Properties predicted by machine learning for known or invented materials (not calculations)

ML-r2SCAN meta-GGA gives AuIn<sub>2</sub>Sn(10-14) surface (space group R-3m, #166) a r²SCAN ΔE<sub>ads</sub>(F) of -0.69 eV.
ML-r²SCAN+U gives a neutral iron vacancy (V<sub>Fe</sub>) in BFO (BiFeO<sub>3</sub>) (space group R3c, #161) (iron-rich environment) a formation energy of 6.45 eV.
ML-r2SCAN meta-GGA predicts that Sc<sub>2</sub>NiCu<sub>6</sub> (space group Pccm, #49) has a plasma frequency of 4.18 eV.
ML-HSE06 hybrid DFT predicts that La<sub>2</sub>CuAsS<sub>5</sub>(010) surface (space group Cmc2<sub>1</sub>, #36) (from the bulk band edges) has a VBM depth below vacuum of 5.59 eV.
an ML model of the study of adsorption in HSE06 (starting from r²SCAN's structures) gives Sn<sub>2</sub>BeTeO<sub>6</sub>(331) surface (space group Fm-3m, #225) a ΔE<sub>ads</sub>(OH) at the HSE06 level of 1.00 eV.
ML-r²SCAN+rVV10 predicts that amorphous In<sub>0.16</sub>Te<sub>0.6</sub>S<sub>0.24</sub> (remark: a learned potential made the glass) has an energy of formation from the elements of -0.14 eV atom⁻¹.
ML-HSE06 + spin-orbit coupling predicts that Hg0.1875Cd0.8125S0.75Te0.25/AlSb on InP(001) (remark: this method failed a lab check) has a barrier height for holes going from the first layer to the second layer of -1.08 eV.
ML-r2SCAN meta-GGA gives ordered ZrCd<sub>0.5</sub>Mg<sub>0.5</sub>(001) surface (space group P4/mmm, #123) a work function of 3.63 eV.